Surrogate-model predictions

Cmcm NiB(110) on P4/mmm FePt(001) was studied in ML-estimated r²SCAN+rVV10, where its separation work equals 4.87 J/m². Within ML-estimated r²SCAN+rVV10, a film of holmium(10-11) on hexagonal yttrium disilicide (11-20) is found to have a separation work of 2.49 J/m². rock salt-type zirconium nitride (001) with a cerium(001) overlayer was studied in ML-estimated r²SCAN+rVV10 (remark: this method has passed no lab check, and failed one on pairs that react), where its ideal work of separation (W_sep) equals 2.47 J/m². Within ML-estimated r²SCAN+rVV10, a film of lithium telluride (110) on beryllium silicon nitride (010) is found to have a separation work of 0.73 J/m². a film of platinum(II) sulfide (101) on silver metagermanate (001) was studied in ML-estimated r²SCAN+rVV10, where its separation work equals 1.5 J/m². Within ML-estimated r²SCAN+rVV10, a film of zinc-blende boron nitride (111)A on magnesium silicide (111) is found to have a separation work of 1.64 J/m². Within ML-estimated r²SCAN+rVV10, Pnma CsPbBr3(010) on Pm-3m ScF3(100) is found to have a separation work of 0.59 J/m². Within ML-estimated r²SCAN+rVV10, Fm-3m Co(110) on Pbam Ti9Se2(100) is found to have a separation work of 4.94 J/m².